Output of a DFT surrogate (not simulated directly).

When a (101)-oriented As1 Ba2 H8 O16 P3 surface (P1) (from the bulk band edges) is calculated with ML-r2SCAN, the ionization energy is 7.2 eV.